Surrogate-model predictions

crystal	symmetry	system	functional	remark	result
zinc-blende ZnS	F-43m	nearest-neighbour configuration of the Si-on-Zn substitution and one N atom in an interstitial position	ML-predicted HSE06	shallow levels aren't counted	energy of the +1/-1 transition above the valence band top 2.86 eV
wurtzite GaN	-	substitutional lithium on the gallium sublattice next to an O_i interstitial	surrogate HSE06	shallow levels aren't counted	E(-1/-2) − E_VBM 1.89 eV